Surrogate-model predictions

{"compound": "monoclinic HfO2", "space_group": "P21/c", "system": "Lu on Hf's site next to Mn on Hf's site", "method": "ML-estimated hybrid DFT (HSE06)", "remark": "shallow levels aren't counted", "ε(+1/0) − E_v [eV]": 0.7}
{"compound": "3C-SiC", "space_group": "F-43m", "system": "defect pair of substitutional Cl on the Si site and a Si monovacancy", "method": "ML-estimated hybrid DFT (HSE06)", "remark": "shallow levels aren't counted", "ε(+1/0) − E_v [eV]": 1.37}
{"compound": "AlN", "system": "defect pair of a N monovacancy and a Na interstitial defect", "method": "ML-hybrid DFT (HSE06)", "remark": "shallow levels aren't counted", "ε(-1/-2) − E_v [eV]": 5.52}
{"compound": "α-Al2O3", "space_group": "R-3c", "system": "In on Al's site next to Si on Al's site", "method": "surrogate hybrid DFT (HSE06)", "remark": "shallow levels aren't counted", "ε(+1/-1) − E_v [eV]": 6.77}